Estimates for ideal, clean interfaces

CuAu-I-type MnPt(001) on hexagonal BeO(0001)A
functional: surrogate r2SCAN+rVV10
remark: this method failed a lab check: work of separation
work of interfacial separation: 1.93 J/m^2